Surrogate-model predictions

{"formula": "MoSi₂(001) grown on Ti(10-10)", "xc": "ML-estimated r2SCAN+rVV10", "interface separation energy [J m⁻²]": 4.67}
{"formula": "Fm-3m ZrB12(100) on P212121 GeF2(100)", "xc": "ML-estimated r2SCAN+rVV10", "remark": "this method failed a lab check: work of separation", "interface separation energy [J m⁻²]": 1.09}
{"formula": "LiBr(110) grown on Rb₂Se₃(010)", "xc": "ML-estimated r2SCAN+rVV10", "interface separation energy [J m⁻²]": 0.33}
{"formula": "MoN(11-20) grown on PaIr₃(111)", "xc": "ML-estimated r2SCAN+rVV10", "interface separation energy [J m⁻²]": 4.25}